- monoclinic Li2PaGaF10 in P2, No. 3: ML-r2SCAN meta-GGA hole effective mass m_h* 12.2 m_e
- tetragonal LaAsTe in P4/nmm, No. 129: ML-r2SCAN+rVV10, quasi-harmonic to first order direction-averaged linear expansion coefficient α_L(300 K) computed with the r2SCAN functional 13.7 10⁻⁶/K
- orthorhombic Fe2TiO5(010) in Pmc21, No. 26: ML-r2SCAN meta-GGA VBM depth below vacuum 6.49 eV
- MgB2C2 in Pnnm, at 300 K: ML-r2SCAN meta-GGA lattice thermal conductivity without isotope scattering 52 W/(m·K)
- amorphous SiO2/HfO2 with an oxide layer of 75% La and 25% Sc: ML-r2SCAN meta-GGA (remark: a learned potential made the glass; this method failed a lab check; the HfO2 is largely crystalline) threshold voltage shift -0.540 V
- R-3m Bi2GeTe4(0001) on R-3m Sr2NBr(10-14): ML-r2SCAN+rVV10 with HSE06 band edges ΔE_v (film relative to the substrate) -0.16 eV
- Hf in P63/mmc, dilute W solute: ML-r2SCAN meta-GGA impurity solution energy relative to its pure element 1.38 eV
- Ni3Ge on GaAs(110): ML-r2SCAN with HSE06 band edges (remark: this method failed a lab check) E_c − E_F at the interface 0.56 eV
- monoclinic Na2HgZn2Se4(110) in C2/c, No. 15: ML-r2SCAN meta-GGA VBM depth below vacuum 5.28 eV
- orthorhombic SrH2NpCl8 in Pmmm, No. 47: ML-r2SCAN meta-GGA hole effective mass m_h* 10.6 m_e
- Cu3Au (111)/ML WSSe (Se side down) contact: ML-r2SCAN+rVV10 work per unit area to rigidly separate the interface 0.65 J m⁻²
- ZrNi/ZnSe (001) Schottky contact: ML-r2SCAN with HSE06 band edges (remark: this method failed a lab check) E_c − E_F at the interface 0.91 eV
- GaCrSe3 in Pnma: ML-optB86b-vdW formation energy per atom -0.50 eV atom⁻¹
- orthorhombic Cr3CAs in Cmcm, No. 63: ML-r2SCAN meta-GGA estimated band gap E_g 0.00 eV
- a-Ti0.7Si0.3O2 on top of ML WS2: ML-r2SCAN with hybrid band edges (remark: a learned potential made the glass; this method failed a lab check) ΔE_c (insulator relative to the semiconductor) 0.44 eV
- SnGeTe2 in Pm, interstitial H: an ML model of the study of a defect (r2SCAN+rVV10, against HSE06's band edges) (remark: further charges may be stable) E_f(defect) at E_F = (E_V + E_C)/2 for the most favorable chemical potentials 1.37 eV